Approximate values from a learned model

CaMg$_2$WN$_4$ (P3$_1$21) by ML-r2SCAN -> r2SCAN-calculated ε$_{inf}$ 5.03
AgAuAl$_2$O$_4$ (P$\bar{6}$m2) by ML-HSE06 -> electronic contribution to the dielectric constant 5.85
BaTeO2(CN2) (Cm) by ML-PBE0 -> electronic contribution to the dielectric constant 3.45
CoGe2Mo2O8 (P21/c) by ML-HSE06, on the structure from r²SCAN+U -> HSE06 electronic dielectric constant 4.49
MgCd3S4 (I-42m) by ML-HSE06 -> electronic contribution to the dielectric constant 4.76
InGaFe$_2$Rh$_4$O$_{12}$ (P3) by ML-HSE06 -> electronic contribution to the dielectric constant 6.66
Y$_6$WO$_{12}$ (R$\bar{3}$) by ML-r2SCAN -> electronic contribution to the dielectric constant 4.20
C16H17ClO4 (P-1) by ML-HSE06 -> electronic contribution to the dielectric constant 2.75
Sr2SeS (I-42d) by ML-r²SCANh -> electronic contribution to the dielectric constant 3.95
KLiBe$_2$F$_6$ (C2/c) by ML-HSE06, on the structure from r²SCAN -> HSE06 electronic dielectric constant 1.86
BaLu$_2$ZnO$_5$ (P2$_1$) by ML-r2SCAN -> electronic contribution to the dielectric constant 4.16
KTlB$_2$Te$_4$ (P6$_3$mc) by ML-r2SCAN -> electronic contribution to the dielectric constant 7.12